Estimated by a model fitted to DFT

surrogate HSE06 predicts that O on N's site next to Zr on Si's site in β-Si3N4 (remark: shallow levels aren't counted) has a ε(+1/-1) referenced to the valence band edge of 3.73 eV.

ML-estimated HSE06 predicts that the Cl_O-N_i complex in β-Ga2O3 (remark: shallow levels aren't counted) has a (+2/0) level measured from the valence band maximum of 1.92 eV.

ML-predicted HSE06 predicts that the P_Hf-Fe_i pair in monoclinic HfO2 [P21/c] (remark: shallow levels aren't counted) has a ε(+2/+1) referenced to the valence band edge of 3.12 eV.

surrogate HSE06 predicts that Sc on Si's site next to interstitial Na in 4H-SiC (remark: shallow levels aren't counted) has a ε(+1/0) above the valence band maximum of 0.13 eV.

ML-HSE06 predicts that the Cd_Ga-V_In complex in In0.5Ga0.5As, with In and Ga in alternate (001) planes (the real alloy is mostly random) (remark: shallow levels aren't counted) has a thermodynamic charge transition level (0/-2) from the valence band of 0.53 eV.

ML-predicted HSE06 gives the C_N-La_Al complex in wurtzite AlN (remark: shallow levels aren't counted) a +1/0 level, VBM-referenced of 0.96 eV.

ML-predicted HSE06 predicts that the 1NN complex of the Mn interstitial with Cl occupying one O site in α-Al2O3 (remark: shallow levels aren't counted) has a ε(+5/+4) above the valence band maximum of 0.37 eV.

ML-predicted HSE06 predicts that the Zn_Si-Cl_i pair in diamond cubic Si (remark: shallow levels aren't counted) has an energy of the +1/0 transition above the valence band top of 0.2 eV.

estimated HSE06 predicts that a complex of substitutional Na on the Ge sublattice and a vacant Ge site in rutile GeO2 (remark: shallow levels aren't counted) has a ε(+1/0) − E_V of 0.75 eV.